Estimated by a model fitted to DFT

At the surrogate HSE06 level, Sc on Sn's site next to interstitial vanadium (V, which isn't a vacancy) in rutile SnO2 [P42/mnm] (remark: shallow levels aren't counted) shows a charge-state transition level (+/2+) referenced to the VBM of 2.49 eV.
At the ML-predicted HSE06 level, O on N's site next to Zr on Al's site in wurtzite AlN shows an energy released by the reaction O_N(-1) + Zr_Al(-1) → O_N–Zr_Al(-2) of 1.5 eV.
According to surrogate DFT-r2SCAN, vanadium diffusing interstitially in HfO2 [P2_1/c] (monoclinic, q=+5) has a migration barrier of 2.16 eV.
According to ML-predicted HSE06, molybdenum replacing a gallium atom next to substitutional tin on the gallium sublattice in zinc-blende GaAs [F-43m] (remark: shallow levels aren't counted) has a location of ε(+1/0) above the valence band edge of 0.91 eV.
According to ML-predicted HSE06, the F-on-O substitution paired with Fe at an interstitial site at nearest-neighbour distance in β-Ga2O3 has a binding energy (positive if they attract) (F_O(+1) + Fe_i(0) → F_O–Fe_i(+1)) of 0.15 eV.
According to estimated r2SCAN, the +2 state of interstitial Cu in orthorhombic YF3 has a hopping barrier for long-range diffusion of 1.56 eV.
At the surrogate r2SCAN level, mobile interstitial He in charge state 0 in ZnTe [F-43m] (zinc-blende) shows a long-range migration barrier of 0.66 eV.
According to ML-predicted HSE06, N on O's site next to interstitial K in α-Al2O3 (remark: shallow levels aren't counted) has a ε(+4/+3) measured down from the conduction band edge of 7.5 eV.
At the estimated HSE06 level, As substituting for C next to P substituting for Si in 4H-SiC shows a binding energy (positive if they attract) (As_C(+1) + P_Si(+1) + 2 e⁻ → As_C–P_Si(0)) of 0.77 eV.
According to ML-HSE06, the Re_Ca-Cr_i complex in CaF2 [Fm-3m] has a fixed-charge binding energy for Re_Ca(0) + Cr_i(0) → Re_Ca–Cr_i(0) of 1.63 eV.
According to estimated HSE06, Ag on Be's site next to interstitial Na in wurtzite BeO (remark: shallow levels aren't counted) has a E(+2/+1) − E_VBM of 0.27 eV.
At the ML-HSE06 level, Na on Hf's site next to Te on O's site in HfSiO4 [I41/amd] shows a binding energy of the pair in charge state -2 of 2.22 eV.
According to ML-predicted HSE06, the nearest-neighbour configuration of the K interstitial and K occupying one In site in zinc-blende InP [F-43m] has a complex binding energy with E_F at the conduction band's bottom of 0.85 eV.
At the ML-HSE06 level, tungsten incorporated on the indium sublattice next to an interstitial vanadium atom in c-indium(III) oxide shows a complex binding energy for EF = Ev + Eg/2 (> 0 is attractive) of -2.61 eV.
According to ML-predicted HSE06, one Mg atom in place of a host C atom in the first coordination shell of the Fe_i defect in diamond has a binding energy for E_F pinned at the conduction band's bottom of 1.84 eV.
According to ML-HSE06, a nearest-neighbor pair of P replacing a La atom and B on the La site in rhombohedral perovskite LaAlO3 has a defect-pair binding energy for B_La(-2) + P_La(-2) → B_La–P_La(-4) of 1.32 eV.
According to estimated HSE06, the Ga_Si-Mn_i pair in zinc-blende SiGe [F-43m] (an ordered alloy) (remark: shallow levels aren't counted) has a +1/0 level relative to the VBM of 0.57 eV.
At the ML-predicted HSE06 level, the Li interstitial in the first coordination shell of an extra Na atom between lattice sites in diamond-cubic Ge [Fd-3m] (remark: shallow levels aren't counted) shows a +2/0 charge-state transition energy above the VBM of 0.62 eV.
According to estimated HSE06, a complex of P replacing a B atom and a Ni interstitial in hexagonal BN has a binding energy at E_F = the conduction band's bottom of 1.94 eV.
According to ML-estimated HSE06, a nearest-neighbor pair of interstitial Cl and a C_i interstitial in diamond cubic Si (remark: shallow levels aren't counted) has a ε(+1/0) − E_V of 0.46 eV.
According to estimated r2SCAN, Br on W moving with a neighbouring V_W in W [Im-3m] (bcc) has a rate-limiting migration barrier of 1.99 eV.
According to ML-estimated r2SCAN, mobile interstitial As with charge +5 in hexagonal La2O3 has a kinetic barrier to long-range diffusion of 1.92 eV.
At the surrogate HSE06 level, a vacant O site next to interstitial Cu in monoclinic ZrO2 shows a binding energy with the Fermi level at mid-gap of 0.26 eV.
According to surrogate r2SCAN, Lu substituting Ni and migrating via a Ni vacancy in orthorhombic NiSi has a migration energy of 2.54 eV.
According to estimated HSE06, substitutional I on the N sublattice diffusing with a N vacancy with charge +3 in Si2N2O (orthorhombic) has a long-range migration barrier of 4.43 eV.
According to ML-predicted r2SCAN, F(i) in charge state +1 in anatase TiO2 has an energy barrier for diffusion (excluding formation) of 1.57 eV.
At the ML-HSE06 level, a complex of carbon in place of one oxygen atom and sodium at a zinc site in B4 ZnO (remark: shallow levels aren't counted) shows a transition level below conduction band (+5/+4) of 2.09 eV.
At the surrogate r2SCAN level, W interstitial, q = +2 in GaP (zinc-blende) shows a migration enthalpy of 1.19 eV.
According to surrogate HSE06, Na substituting for Ga in the first coordination shell of a single Zr atom replacing Ga in wurtzite GaN has a binding energy (positive if they attract) (Na_Ga(-1) + Zr_Ga(+1) → Na_Ga–Zr_Ga(0)) of 0.7 eV.
At the ML-estimated HSE06 level, the 1NN complex of a single C atom replacing O with substitutional Li on the Si site in alpha-quartz SiO2 (remark: shallow levels aren't counted) shows a E(+1/-1) − E_VBM of 3.87 eV.
At the ML-predicted HSE06 level, substitutional carbon on the zirconium sublattice next to a beryllium interstitial in HfZrO4 [Pc] (an ordered alloy) (remark: shallow levels aren't counted) shows a location of ε(+2/0) above the valence band edge of 3.71 eV.
According to surrogate HSE06, substitutional Hf on the Ga site as a nearest neighbour of substitutional S on the As site in CuAu-type InGaAs2 (an ordered alloy) has a fixed-charge binding energy (q = 0) of -0.02 eV.